ML-r2SCAN+rVV10 gives C10H8AgCuN5O8 [P-1] an electron density of states mass of 12.9 m_e. ML-r2SCAN meta-GGA predicts that InTlB6O12 [C2/c] has a refractive index of 1.82. ML-r2SCAN meta-GGA gives Ti4WGe5As5 [P4/n] a density of 7.49 g/cm³. ML-r2SCAN meta-GGA gives AlIrScFe [F-43m] a spin polarisation at Fermi level of -33 %. ML-r2SCAN meta-GGA predicts that BaZnIn [I4mm] has an interband ε2 (3 eV) of 11.0. ML-r2SCAN meta-GGA gives Pt3Ru3Ta2 [Pmmm] an elastic constant (C11) of 482 GPa. ML-r2SCAN meta-GGA gives Pb4TlMg3O9 [Cm] a distance to the next conduction band of 2.44 eV. ML-r2SCAN+rVV10 with HSE06 band edges gives the MnPt(101) [P4/mmm]/SrGa4O7(110) [C2/c] interface (remark: this method failed a lab check) a hole barrier of 3.28 eV.